Estimates, from a fitted model

Columns: ML-estimated Debye temperature [kelvins]; ML-estimated heat of formation [eV per atom]; ML-estimated bulk modulus [GPa]; ML-estimated average volume per atom [Å³ per atom]
tetragonal PrGa2Tl2 (I4/mmm) is 181 -0.38 59 24
Ba3Co6MoP8 is 382 -0.79 95 17.7
YbZrTi is 205 -0.04 58 24
CsPt is 110 -0.16 25.3 35
KGdSe2 (R-3m) is 226 -1.98 38.0 29
AuIn4 is 143 -0.13 53 24
cubic Pb0.8Sn0.2Se0.85Te0.15 (Fm-3m) is 181 -0.45 49.2 29
BaCo2Cl9 is 202 -1.37 21.5 25
PNiGe3 is 352 -0.21 107 16.5
TaSiPt2 is 217 -0.70 244 15.0
LuRu4P12 (Im-3) is 552 -0.66 182 15.0
Re0.72V0.28 is 344 -0.11 327 14.4
ZrMn is 334 -0.22 112 17.2
GdCuSb2 is 210 -0.72 72 23
Sn0.7Te0.6Pb0.3Se0.4 is 189 -0.37 45.3 30
orthorhombic Li2Al0.95Si0.05 (Cmcm) is 470 -0.14 31.8 17.0